# ML estimates for materials that may not exist (not simulated directly)

When amorphous silicon titanium lanthanum oxide (Si0.62Ti0.21La0.17O1.915) is calculated with ML-r2SCAN+rVV10 (remark: a learned potential made the glass), the formation energy per atom (E_form) is -3.2 eV/atom.
We ran ML-r2SCAN+rVV10 on a-La-Hf-O (cation ratio La:Hf = 84:16) (remark: a learned potential made the glass) and found that its formation energy per atom (E_form) is -3.7 eV/atom.
We ran ML-r2SCAN+rVV10 on a-Si23.7Al14.5Sr2O37.1N22.7 (remark: a learned potential made the glass) and found that its formation energy per atom (E_form) is -2.3 eV/atom.
We ran ML-r2SCAN+rVV10 on amorphous tungsten silicon phosphorus aluminum oxide (W0.45Si0.44P0.07Al0.04O2.465) (remark: a learned potential made the glass) and found that its formation energy per atom (E_form) is -2.5 eV/atom.